Estimated by a model fitted to DFT

Crystal & Space group & System & Theory & Result \\
\hline
monoclinic HfO2 & P21/c & nearest-neighbor pair of a Li_i interstitial and substitutional Ni on the Hf sublattice & ML-estimated HSE06 & binding energy of the pair in charge state -2 1.74 eV \\
wurtzite GaN & P63mc & nearest-neighbor pair of a V_N vacancy and a Se_N substitution & ML-predicted HSE06 & binding energy (positive if they attract) (between neutral defects) 1.23 eV \\
α-Al2O3 & - & extra Li atom between lattice sites adjacent to the Ge-on-Al substitution & estimated HSE06 & binding energy, neutral complex from neutral partners 3.67 eV \\